Learned estimates of DFT results for materials that may not exist (not simulated directly).

Ca3Ti2Si(BO3)6 (P-1) was studied in ML-HSE06, on the structure from r2SCAN, where its high-frequency dielectric constant (HSE06) equals 3.4.